Estimates from a network trained on simulations for possibly hypothetical materials (not first-principles results).

Calculations on Rb3YSb2Se6 (space group C2/m) with ML-r²SCAN+rVV10 yield a vibrational free energy (200 K) of -17.8 meV/atom. With ML-r²SCAN, we obtain for YZr2Ir3 (space group P4/mmm) an interband ε2 (0.75 eV) of 44.3. With ML-HSE06, we obtain for Ge on Sc's site in Sc3Ge6N11 (space group P4bm) (remark: further charges may be stable) a transition level below conduction band (+1/0) of 1.89 eV. Calculations on Sr3Al2N4 (space group C2/c) with ML-r²SCAN yield a predicted gap slope with log volume of -1.93 eV.